Surrogate-model predictions

When TbHg (111) on Li3Sb (111) is calculated with surrogate r2SCAN+rVV10 (remark: this method failed a lab check: work of separation), the work of separation is 1.33 J/m².
We ran surrogate r2SCAN+rVV10 on Mo2B (001) on YZn (100) and found that its work of separation is 3.97 J/m².
When P4/mmm TaRu(101) on P-3m1 TiS2(0001) is calculated with surrogate r2SCAN+rVV10 (remark: this method failed a lab check: work of separation), the work of separation is 2.47 J/m².
We ran surrogate r2SCAN+rVV10 on Ti (10-10) on Sn (110) and found that its work of separation is 3.18 J/m².
We ran surrogate r2SCAN+rVV10 on GaAs (100) on ZnAl2Se4 (100) and found that its work of separation is 1.25 J/m².
We ran surrogate r2SCAN+rVV10 on I4/mmm Sm2O2Te(101) on Cmcm Sr2Ta2O7(010) and found that its work of separation is 1.05 J/m².
We ran surrogate r2SCAN+rVV10 on HfB2 (0001) on CuS (0001) and found that its work of separation is 4.55 J/m².
When Ru2Si (001) on CuAlSe2 (110) is calculated with surrogate r2SCAN+rVV10 (remark: this method failed a lab check: work of separation), the work of separation is 2.05 J/m².
When ZnTe (100) on LiRhO2 (10-14) is calculated with surrogate r2SCAN+rVV10, the work of separation is 1.15 J/m².
When VB (010) on YSb (100) is calculated with surrogate r2SCAN+rVV10, the work of separation is 3.11 J/m².
When TmAu (111) on V2AlC (0001) is calculated with surrogate r2SCAN+rVV10, the work of separation is 3.21 J/m².
We ran surrogate r2SCAN+rVV10 on P63mc CdS(10-10) on Fd-3m ZnAl2S4(111) and found that its work of separation is 1 J/m².
We ran surrogate r2SCAN+rVV10 on LaPt2 (110) on Ti (0001) and found that its work of separation is 4 J/m².
When Ti5Si3 (10-10) on Nd2O2Se (0001) is calculated with surrogate r2SCAN+rVV10 (remark: this method failed a lab check: work of separation), the work of separation is 2.08 J/m².
We ran surrogate r2SCAN+rVV10 on TaB2 (10-12) on CaBr2 (010) (remark: this method failed a lab check: work of separation) and found that its work of separation is 0.78 J/m².
We ran surrogate r2SCAN+rVV10 on YCuO2 (11-20) on MgO (100) and found that its work of separation is 1.07 J/m².
We ran surrogate r2SCAN+rVV10 on AuZn (100) on BaHfN2 (001) (remark: this method failed a lab check: work of separation) and found that its work of separation is 1.16 J/m².
When Y2C3 (110) on TbZn (110) is calculated with surrogate r2SCAN+rVV10, the work of separation is 2.18 J/m².
When P4/mmm MnIr(110) on Fd-3m Si(110) is calculated with surrogate r2SCAN+rVV10 (remark: this method failed a lab check: work of separation), the work of separation is 4 J/m².
When PrSF (001) on RbTbS2 (10-11) is calculated with surrogate r2SCAN+rVV10, the work of separation is 0.41 J/m².
When CuSe2 (101) on Zr (10-10) is calculated with surrogate r2SCAN+rVV10, the work of separation is 4.26 J/m².
When AlB2 (0001) on Co2B (101) is calculated with surrogate r2SCAN+rVV10, the work of separation is 4.37 J/m².
When HfRu (111) on Ti2GaN (0001) is calculated with surrogate r2SCAN+rVV10, the work of separation is 4.87 J/m².
We ran surrogate r2SCAN+rVV10 on I4/mcm Cr5B3(001) on Pnma Sr2Sn(001) (remark: this method failed a lab check: work of separation) and found that its work of separation is 2.11 J/m².
When ScSi (010) on Ag2O (110) is calculated with surrogate r2SCAN+rVV10 (remark: this method failed a lab check: work of separation), the work of separation is 3.99 J/m².
When NbP (103) on Al (100) is calculated with surrogate r2SCAN+rVV10, the work of separation is 2.23 J/m².
We ran surrogate r2SCAN+rVV10 on Mo2C (101) on La2O2S (0001) (remark: this method failed a lab check: work of separation) and found that its work of separation is 1.86 J/m².
We ran surrogate r2SCAN+rVV10 on TaB (010) on AlGaN2 (010) [wurtzite (10-10)] (remark: this method failed a lab check: work of separation) and found that its work of separation is 3.49 J/m².
We ran surrogate r2SCAN+rVV10 on Ti2InN (0001) on CuAl2 (110) and found that its work of separation is 3.63 J/m².
When Nb (111) on LaMg (110) is calculated with surrogate r2SCAN+rVV10, the work of separation is 2.61 J/m².
When CuGaS2 (101) on ZnF2 (100) is calculated with surrogate r2SCAN+rVV10, the work of separation is 0.91 J/m².
When P6/mmm LaCu2(0001) on Fm-3m Li2Se(111) is calculated with surrogate r2SCAN+rVV10 (remark: this method failed a lab check: work of separation), the work of separation is 0.95 J/m².